Machine-learning estimates, not calculations

We ran ML-predicted HSE06 on substitutional copper on the silicon sublattice next to an extra, interstitial oxygen atom in alpha-quartz SiO2 (P3221) (remark: shallow levels aren't counted) and found that its E(-3/-5) − E_VBM is 5.99 eV.

We ran surrogate HSE06 on manganese in place of one silicon atom beside indium replacing a silicon atom in zircon-type HfSiO4 (remark: shallow levels aren't counted) and found that its E(-3/-4) − E_VBM is 6.97 eV.

We ran ML-estimated HSE06 on Ca on the In sublattice paired with the O interstitial at nearest-neighbour distance in In0.5Ga0.5As, with In and Ga in alternate (001) planes (the real alloy is mostly random) and found that its complex binding energy, Ca_In(-1) + O_i(0) → Ca_In–O_i(-1) is 0.3 eV.

We ran ML-estimated r2SCAN on Cd_int carrying total charge +2 in SiC (F-43m) (3C) and found that its migration barrier is 1.9 eV.

When the +2 state of interstitially diffusing Cr in MgO (Fm-3m) (rock-salt) is calculated with ML-estimated r2SCAN, the migration barrier is 0.68 eV.

We ran ML-r2SCAN on the +1 state of K_int in BN (zinc-blende) and found that its kinetic barrier to long-range diffusion is 1.85 eV.

When Si migration by the vacancy mechanism in SnO (P4/nmm) (tetragonal, on O's site, paired with a vacancy of O, charge 0) is calculated with ML-HSE06, the migration enthalpy is 1.77 eV.

We ran surrogate HSE06 on a nearest-neighbor pair of a Ni interstitial and interstitial Co in tetragonal SrTiO3 (remark: shallow levels aren't counted) and found that its ε(+3/+2) referenced to the valence band edge is 2.04 eV.

We ran ML-predicted HSE06 on the 1NN complex of Al on the Zn sublattice with one Nb atom in place of a host Zn atom in wurtzite ZnO (P63mc) (remark: shallow levels aren't counted) and found that its ε(+3/+2) above the valence band maximum is 1.62 eV.

We ran ML-r2SCAN on vacancy-mediated Nb_Ga (V_Ga partner) with charge -3 in β-Ga2O3 and found that its migration barrier is 2.53 eV.

We ran estimated HSE06 on Ta on the W site beside an Ag_W substitution in bulk 2H-WSe2 (remark: shallow levels aren't counted) and found that its position of the -2/-3 level above the VBM is 1.34 eV.

We ran estimated r2SCAN on interstitially diffusing Se in the 0 charge state in rutile GeO2 and found that its diffusion barrier is 0.8 eV.

We ran surrogate HSE06 on interstitial Ni next to interstitial Ni in c-Si and found that its binding energy (positive if they attract) (Fermi level at the valence band's top) is 0.12 eV.

We ran ML-predicted HSE06 on a Se_O substitution paired with an Y_Be substitution in bromellite (BeO) (remark: shallow levels aren't counted) and found that its energy of the +3/+2 transition above the valence band top is 0.58 eV.

When Co migration by the interstitial mechanism in YF3 (Pnma) (orthorhombic, charge +1) is calculated with estimated r2SCAN, the migration enthalpy is 1.35 eV.

When Zr(i) in the +2 charge state in anatase TiO2 is calculated with estimated r2SCAN, the migration energy is 1.4 eV.

When the nearest-neighbour configuration of one Be atom in place of a host Al atom and C on the Al sublattice in α-Al2O3 is calculated with ML-estimated HSE06 (remark: shallow levels aren't counted), the +1/0 charge-state transition energy above the VBM is 1.28 eV.

When I on O's site next to Li on Sn's site in rutile SnO2 is calculated with surrogate HSE06, the fixed-charge binding energy (q = +1) is 4 eV.

We ran ML-HSE06 on a potassium interstitial beside sodium replacing a hafnium atom in monoclinic HfO2 (P21/c) (remark: shallow levels aren't counted) and found that its thermodynamic charge transition level (0/-2) from the valence band is 1.42 eV.

We ran ML-HSE06 on a complex of scandium on the zirconium site and a vacancy on the zirconium site in monoclinic ZrO2 and found that its binding energy for all-neutral constituents is -0.2 eV.

When Li on La's site next to Se on O's site in A-type La2O3 is calculated with ML-predicted HSE06 (remark: shallow levels aren't counted), the +6/+4 transition level relative to the CBM (downward) is 4.72 eV.

When an extra, interstitial O atom beside a F interstitial in zinc-blende SiGe (F-43m) (an ordered alloy) is calculated with ML-HSE06, the binding energy of the pair in charge state -1 is 0.48 eV.

When the Ca-on-Al substitution and substitutional Fe on the Al site on neighbouring sites in wurtzite AlN is calculated with ML-estimated HSE06 (remark: shallow levels aren't counted), the 0/-1 level, VBM-referenced is 1.31 eV.

We ran ML-predicted HSE06 on the C_As-Li_Ga complex in zinc-blende GaAs (F-43m) and found that its binding energy of the pair in charge state -1 is 0.16 eV.

We ran ML-HSE06 on Al replacing a Cu atom next to substitutional N on the O sublattice in Cu2O (Pn-3m) (remark: shallow levels aren't counted) and found that its (+1/-1) level measured from the valence band maximum is 1.9 eV.

We ran estimated HSE06 on Hf on Si's site next to a vacancy of Si in beta-Si3N4 (remark: shallow levels aren't counted) and found that its -1/-2 level below the conduction band minimum is 3.95 eV.

When a complex of Na replacing a Si atom and S on the O site in orthorhombic Si2N2O is calculated with ML-estimated HSE06, the binding energy (attraction positive) for Na_Si(-3) + S_O(0) → Na_Si–S_O(-3) is 0.78 eV.

When O on P's site next to interstitial Cr in zinc-blende GaP is calculated with estimated HSE06 (remark: shallow levels aren't counted), the transition level for +2/+1 relative to the VBM is 0.45 eV.

We ran ML-HSE06 on interstitially diffusing Mn in charge state +4 in InGaZnO4 (P2/m) (ordered crystalline) and found that its kinetic barrier to long-range diffusion is 1.59 eV.

We ran ML-HSE06 on Na replacing a C atom paired with a H interstitial in C (Fd-3m) (remark: shallow levels aren't counted) and found that its 0/-1 level relative to the VBM is 2.12 eV.

We ran estimated HSE06 on the Nb_Mo substitutional defect with Na on the Mo sublattice as its nearest neighbour in 2H-MoS2 (remark: shallow levels aren't counted) and found that its location of ε(-2/-3) above the valence band edge is 1.11 eV.

We ran ML-estimated HSE06 on a Cd_In substitution beside As replacing an In atom in cubic InP (F-43m) and found that its reaction energy gain for As_In(+1) + Cd_In(-1) → As_In–Cd_In(0) is 0.37 eV.